# Surrogate-model predictions

ML-r2SCAN meta-GGA run on ZrIr2/AlN(000-1) finished: γ_int = 1.92 J/m²
ML-r2SCAN meta-GGA run on WRh3/InGaAs2(001) finished: γ_int = 0.73 J/m²
ML-r2SCAN meta-GGA run on Ti2Ga3 on GaN(000-1) finished: γ_int = 0.62 J/m²
ML-r2SCAN meta-GGA run on ReB2/SiGe(100) finished: γ_int = 2.59 J/m²
ML-r2SCAN meta-GGA run on NiSb2/InAlAs2(110) finished: γ_int = 0.80 J/m²
ML-r2SCAN meta-GGA run on IrSi on GaAs(110) finished: γ_int = 1.35 J/m²
ML-r2SCAN meta-GGA run on Ni3B/ZnO(0001) finished: γ_int = 1.80 J/m²
ML-r2SCAN meta-GGA run on TiZn3 on AlGaN2(000-1) finished: γ_int = 0.18 J/m²